Machine-learning estimates, not calculations

{"formula": "rock-salt MgO", "case": "cobalt interstitial beside fluorine on the oxygen site", "xc": "estimated HSE06", "binding energy (positive if they attract) (F_O(+1) + Co_i(-1) → F_O–Co_i(0)) [eV]": 1.06}
{"formula": "monoclinic ZrO2", "sg": "P21/c", "case": "substitutional Mn on the Zr sublattice paired with an O atom at an interstitial site", "xc": "ML-predicted HSE06", "remark": "shallow levels aren't counted", "ε(+1/0) referenced to the valence band edge [eV]": 1.15}
{"formula": "monoclinic HfO2", "case": "Ru in interstitial configuration with charge +4", "xc": "surrogate HSE06", "kinetic barrier to long-range diffusion [eV]": 3.27}
{"formula": "Ge-I", "case": "nearest-neighbor pair of substitutional Au on the Ge sublattice and Al replacing a Ge atom", "xc": "ML-HSE06", "binding energy (positive if they attract) (Al_Ge(-1) + Au_Ge(0) → Al_Ge–Au_Ge(-1)) [eV]": 0.48}
{"formula": "beta-Ga2O3", "case": "C_Ga-Ge_Ga complex", "xc": "ML-HSE06", "binding energy when E_F lies at mid-gap [eV]": -0.04}
{"formula": "4H-SiC", "sg": "P63mc", "case": "Sb_Si-F_i complex", "xc": "surrogate HSE06", "binding energy, neutral complex from neutral partners [eV]": 3.73}
{"formula": "h-BN", "case": "B vacancy beside an Ag atom occupying a B site", "xc": "ML-estimated HSE06", "remark": "shallow levels aren't counted", "transition level above valence band (+1/0) [eV]": 0.85}
{"formula": "CaF2", "sg": "Fm-3m", "case": "Y migration by the interstitial mechanism, fluorite-type, charge +3", "xc": "ML-r2SCAN", "long-range migration barrier [eV]": 2.77}
{"formula": "α-Al2O3", "case": "nearest-neighbor pair of Te replacing an O atom and substitutional Sc on the Al sublattice", "xc": "estimated HSE06", "binding energy of the 0 complex [eV]": 0.39}
{"formula": "silicon", "case": "F substituting for Si as a nearest neighbour of one Te atom in place of a host Si atom", "xc": "estimated HSE06", "complex binding energy with E_F at mid-gap [eV]": 2.23}
{"formula": "wurtzite AlN", "sg": "P63mc", "case": "complex of hafnium in place of one aluminum atom and sodium substituting for aluminum", "xc": "ML-predicted HSE06", "remark": "shallow levels aren't counted", "transition level above valence band (0/-1) [eV]": 1.25}
{"formula": "zinc-blende AlAs", "case": "Cl on As's site next to Sn on Al's site", "xc": "ML-estimated HSE06", "binding energy (Fermi level at mid-gap) [eV]": 0.01}
{"formula": "diamond", "case": "Cd on the C site paired with a C vacancy with charge -4", "xc": "ML-HSE06", "diffusion barrier [eV]": 8.52}
{"formula": "α-quartz SiO2", "case": "complex of Fe in place of one Si atom and an extra, interstitial Li atom", "xc": "estimated HSE06", "binding energy of the -2 complex [eV]": 0.13}
{"formula": "wurtzite GaN", "case": "Ti on the Ga sublattice next to B occupying one Ga site", "xc": "ML-estimated HSE06", "binding energy with the Fermi level at the conduction band's bottom [eV]": 0.15}
{"formula": "wurtzite ZnO", "case": "Ga_Zn-F_i pair", "xc": "surrogate HSE06", "Fermi-level-dependent binding energy at the conduction band's bottom [eV]": 0.64}
{"formula": "zinc-blende GaP", "sg": "F-43m", "case": "Sc on Ga's site next to interstitial Na", "xc": "ML-HSE06", "binding energy (positive if they attract) (between neutral defects) [eV]": 0.13}
{"formula": "InGaZnO4", "sg": "P2/m", "case": "tellurium replacing an oxygen atom beside an As_O substitution, an ordered alloy", "xc": "estimated HSE06", "remark": "shallow levels aren't counted", "charge transition level (+3/+2) below the conduction band minimum [eV]": 1.68}
{"formula": "zinc-blende CdTe", "case": "complex of C substituting for Cd and C in place of one Cd atom", "xc": "ML-estimated HSE06", "remark": "shallow levels aren't counted", "ε(+4/+2) above the valence band maximum [eV]": 0.23}
{"formula": "In2O3", "sg": "Ia-3", "case": "-3 state of mobile interstitial N, bixbyite", "xc": "ML-predicted r2SCAN", "migration barrier [eV]": 2.01}
{"formula": "rutile GeO2", "case": "Y_Ge substitution beside P replacing an O atom", "xc": "estimated HSE06", "remark": "shallow levels aren't counted", "+4/+2 level, VBM-referenced [eV]": 1.42}
{"formula": "ZnS", "sg": "F-43m", "case": "interstitial Co atoms in charge state +1, zinc-blende", "xc": "surrogate r2SCAN", "migration barrier [eV]": 0.62}
{"formula": "bixbyite Sc2O3", "case": "In replacing a Sc atom paired with a N_i interstitial", "xc": "surrogate HSE06", "pair binding energy at total charge -2 [eV]": 0.16}
{"formula": "Ag", "case": "interstitial F atom, fcc", "xc": "ML-predicted r2SCAN", "migration barrier [eV]": 0.32}
{"formula": "Si2N2O", "sg": "Cmc21", "case": "substitutional Sc on the Si site and Cl occupying one N site on neighbouring sites", "xc": "ML-HSE06", "remark": "shallow levels aren't counted", "ε(-1/-3) referenced to the valence band edge [eV]": 6.3}
{"formula": "bulk 2H-MoS2", "case": "Lu_Mo-N_S complex", "xc": "ML-estimated HSE06", "remark": "shallow levels aren't counted", "transition level for -1/-2 relative to the VBM [eV]": 0.84}
{"formula": "β-Si₃N₄", "case": "N-site C adjacent to vanadium at an interstitial site", "xc": "ML-estimated hybrid DFT (HSE06)", "pairing energy (isolated defects minus complex) for (C_{N}–vanadiumᵢ)⁰ from C_{N}⁻ + vanadiumᵢ⁺ [eV]": 1.5}
{"formula": "anatase TiO2", "case": "interstitial Y atom with charge +3", "xc": "ML-predicted r2SCAN", "migration enthalpy [eV]": 1.24}
{"formula": "hafnon, HfSiO4", "case": "Ti substituting for Hf beside N substituting for O", "xc": "ML-estimated HSE06", "neutral-state association energy [eV]": 0.31}
{"formula": "2H-WSe2", "case": "Zr replacing a W atom beside a Sc_W substitution", "xc": "ML-estimated HSE06", "binding energy evaluated at mid-gap [eV]": -0.09}
{"formula": "zinc-blende GaAs", "sg": "F-43m", "case": "La substituting for Ga next to a F atom at an interstitial site", "xc": "estimated HSE06", "complex binding energy, La_Ga(0) + F_i(+1) → La_Ga–F_i(+1) [eV]": 0.39}